Output of a DFT surrogate for real and hypothetical materials (not calculations)

With ML-r2SCAN, we obtain for La4AlCu9Si2 (space group P-3) a bare plasma frequency ω_pl of 2.5 eV.